# Predictions of a model fitted to DFT for possibly hypothetical materials (not simulated directly)

In0.5625Ga0.4375P/In0.5Al0.5P on GaP0.8125Sb0.1875(001)
functional: ML-HSE06 with spin–orbit coupling
predicted first layer's gap: 1.90 eV

junction between In₀.₈₇₅Ga₀.₁₂₅As and Al₀.₆₂₅Ga₀.₃₇₅As₀.₂₅Sb₀.₇₅, pseudomorphic on In₀.₈₁₂₅Al₀.₁₈₇₅As(001)
functional: ML-HSE06 with spin–orbit coupling
predicted first layer's gap: 0.336 eV

junction between In₀.₉₃₇₅Ga₀.₀₆₂₅P and In₀.₆₂₅Al₀.₃₇₅As, pseudomorphic on GaAs(001)
functional: ML-HSE06 with spin–orbit coupling
predicted first layer's gap: 1.44 eV

Ge/Si0.15625Ge0.84375 on InAs0.125P0.875(001)
functional: ML-HSE06 with spin–orbit coupling
predicted first layer's gap: 0.278 eV

junction between Al₀.₃₇₅Ga₀.₆₂₅P and Al₀.₈₁₂₅Ga₀.₁₈₇₅As₀.₂₅Sb₀.₇₅, pseudomorphic on GaAs(001)
functional: ML-HSE06 with spin–orbit coupling
predicted first layer's gap: 1.77 eV

junction between In₀.₀₆₂₅Ga₀.₉₃₇₅P and AlP, pseudomorphic on In₀.₁₈₇₅Al₀.₈₁₂₅P(001)
functional: ML-HSE06 with spin–orbit coupling
predicted first layer's gap: 2.00 eV

junction between GaAs and In₀.₇₅Ga₀.₂₅As₀.₃₇₅Sb₀.₆₂₅, pseudomorphic on InAs₀.₅P₀.₅(001)
functional: ML-HSE06 with spin–orbit coupling
predicted first layer's gap: 0.417 eV

In0.6875Ga0.3125As/Al0.25Ga0.75As0.0625Sb0.9375 on GaAs(001)
functional: ML-HSE06 with spin–orbit coupling
predicted first layer's gap: 0.517 eV

junction between GaAs and GaP₀.₅₆₂₅Sb₀.₄₃₇₅, pseudomorphic on GaAs(110)
functional: ML-HSE06 with spin–orbit coupling
predicted first layer's gap: 1.31 eV

junction between Ge and Si₀.₃₇₅Ge₀.₆₂₅, pseudomorphic on Si₀.₇₅Ge₀.₂₅(001)
functional: ML-HSE06 with spin–orbit coupling
predicted first layer's gap: 0.56 eV

junction between Zn₀.₃₇₅Cd₀.₆₂₅S and Al₀.₆₈₇₅Ga₀.₃₁₂₅As, pseudomorphic on GaAs(001)
functional: ML-HSE06 with spin–orbit coupling
predicted first layer's gap: 2.40 eV

junction between In₀.₅₆₂₅Al₀.₄₃₇₅As₀.₆₂₅P₀.₃₇₅ and InAs₀.₂₅P₀.₇₅, pseudomorphic on GaAs(001)
functional: ML-HSE06 with spin–orbit coupling
predicted first layer's gap: 1.72 eV